Estimates, from a fitted model

For each compound: ML-estimated volume per atom [Å³]; ML-estimated linear coefficient of thermal expansion [10⁻⁶ K⁻¹]
V4GeSe4O4 (space group #216): 15.5 10.8
Br4CuNa2: 27 33.1
Yb2W4SO14: 14.2 7.4
ErMnS3: 20 12.5
TeIn4Ag0.75Au1.25: 25 18.0
C6H2MgSe4: 17.8 23.5
Sr6NiS18H18Cl2O4: 16.3 20.1
Tl6CrO6 (space group #148): 19.7 19.5
GeSnCe: 25 14.7
Sr3NaOsO6: 14.1 12.8
Li3CuH5NClO: 10.9 21.7
C9H6P12S4Zn4: 17.7 18.0
Na2NiW2O7.95S0.05: 11.9 14.9
Li2NiIn: 15.0 21.1
TaPdAs: 15.6 10.2
KVCO5: 13.8 20.4
Au5F3Ga6O15: 12.3 9.4
Dy3Si2Te8Cl: 30 14.4
KNiF6 (space group P-4c2): 13.3 26.7
Hf6CuGeN10: 11.9 6.6
Sr3NiS6Rh: 22 14.7
Gd0.94Y0.06 (space group #194): 33 11.6
BaYW2O8: 13.8 9.0
Na2Y2TiSnC2O12 (space group #2): 12.1 11.2